Estimates, from a fitted model

# ML-estimated Debye temperature [K]; ML-estimated thermal conductivity κ [W/(m K)]; ML-estimated compression modulus [GPa]
Se₂.₆Ni₂In₀.₄: 230 6.3 61
Ti₃Ge: 380 12.5 119
Cu₀.₄₃₅Ag₀.₁₄₅Cd₀.₁₂Sn₀.₃: 240 48.3 86